formula  space group  theory  remark  minimal lattice thermal conductivity (k_min) [W m-1 K-1]
VRhY  Pnma  ML-DFT-r2SCAN  probably metallic, and in good metals electrons carry most of the heat  0.731
Mn₂ZrTiO₆  R3  ML-DFT-r2SCAN  -  1.69
YTaPt2Cu2Al2  P-4m2  ML-DFT-r2SCAN  probably metallic, and in good metals electrons carry most of the heat  0.698
Ni2Au7  P-31m  ML-DFT-r2SCAN  probably metallic, and in good metals electrons carry most of the heat  0.522
Ti₃Al₃Zn₆Ga₂  R3̄  ML-DFT-r2SCAN  probably metallic, and in good metals electrons carry most of the heat  1.08
GeS₂ (germanium(IV) sulfide)  P2₁/m  ML-r²SCAN+rVV10  -  0.551
Cu₂SnSeS₂  Imm2  ML-DFT-r2SCAN  probably metallic, and in good metals electrons carry most of the heat  0.679
CaZrMgZn  P4mm  ML-DFT-r2SCAN  probably metallic, and in good metals electrons carry most of the heat  0.675
La₃Ag₄Si₄  Immm  ML-DFT-r2SCAN  probably metallic, and in good metals electrons carry most of the heat  0.728
Zr₂Si₂AsSe  P4mm  ML-DFT-r2SCAN  probably metallic, and in good metals electrons carry most of the heat  1.10
La₅Mn₃N₈  I4₁/amd  ML-DFT-r2SCAN  probably metallic, and in good metals electrons carry most of the heat  1.19
YAu3Sn9  C2/m  ML-DFT-r2SCAN  probably metallic, and in good metals electrons carry most of the heat  0.390
AlCrSb2  Pbam  ML-DFT-r2SCAN  probably metallic, and in good metals electrons carry most of the heat  0.610
LaAl₈Cu₄  I4/mmm  ML-DFT-r2SCAN  probably metallic, and in good metals electrons carry most of the heat  1.20
Y₂Cr₄Si₅Ni₄Ge₃  Pm  ML-DFT-r2SCAN  probably metallic, and in good metals electrons carry most of the heat  1.23
Na₁₅MgSi₄P₂₃  Pnma  ML-DFT-r2SCAN  -  0.811